Learned estimates of DFT results for real and hypothetical materials:

1. TiPdGe/c-BN(001) metal-semiconductor junction: ML-r2SCAN with HSE06 band edges (remark: this method failed a lab check) Schottky barrier height for electrons 3.09 eV
2. a-Te-Ge-Si (38 at.% Ge and 13 at.% Si, balance Te): ML-r2SCAN+D3 (remark: a learned potential made the glass) formation energy 0.08 eV/atom